Predictions of a model fitted to DFT for possibly hypothetical materials.

With ML-DFT-r2SCAN, we obtain for Zr3TiSe in Cmcm a bulk resistivity at room temperature of 92 uOhm cm.

Calculations on Fd-3m ZnAl2O4(110) on I-42m Cu2WS4(001) with ML-r²SCAN+rVV10 with HSE06 band edges yield a VBO (film relative to the substrate) of -1.38 eV.

With ML-r²SCAN+rVV10, we obtain for amorphous Bi–Sc–Si–O–N (24.9 at.% Bi, 13.8 at.% Sc, 5.8 at.% Si, 27.8 at.% O and 27.8 at.% N) (remark: a learned potential made the glass) a density of 6.57 g/cm3.

Calculations on Cr2Ru3 in I4/mmm with ML-DFT-r2SCAN yield a bulk modulus of 215 GPa.

With ML-DFT-r2SCAN, we obtain for Pt/V site exchange in VPt in Cmmm (charge: 0) a close anti-site pair energy of 1.78 eV.

With ML-DFT-HSE06, we obtain for Ba2BiAt in R-3m a predicted bandgap of 1.33 eV.

With ML-r²SCAN+rVV10, we obtain for the (11-23) surface of Cu2MnN2 in R-3m a WF of 5.10 eV.

Calculations on Cu3Nb2N3S in P1 with ML-DFT-r2SCAN yield a formation energy per atom of -0.63 eV atom⁻¹.

With ML-DFT-r2SCAN, we obtain for SeAs2O4 in P42/mbc a direction-averaged phonon thermal conductivity of the isotopically pure crystal at 300 K from the Boltzmann transport equation with r2SCAN of 2.04 W m⁻¹ K⁻¹.

With ML-DFT-HSE06, we obtain for Zr2PbN in P6_3/mmc a predicted bandgap of 0.00 eV.

Calculations on bilayer AlO(OH) with ML-r²SCAN+rVV10 (remark: this method failed a lab check) yield a work of separation of 0.931 J/m².

With ML-DFT-r2SCAN, we obtain for neutral V_N in Li5Zn2GaN4 in I-4 (N-rich limit) a formation enthalpy of 2.98 eV.